Task: estimate the ML-r2SCAN+rVV10 result for Ag$_{2}$CaSiTe$_{4}$ [I$\bar{4}$2m].
Answer: estimated minimum direct energy gap 1.32 eV

Task: estimate the ML-HSE06 result for PaFeSr$_{3}$S$_{7}$ [I4mm].
Answer: estimated minimum direct energy gap 1.80 eV